Machine-learning estimates for real and hypothetical materials

We ran ML-DFT (r2SCAN) on BiMg2NiTe2 (P63/mmc, #194) and found that its ρ(300 K) is 42.8 uOhm cm. We ran ML-DFT (r2SCAN) on AuPdSi2 (Pnma, #62) and found that its ρ(300 K) is 23.3 uOhm cm.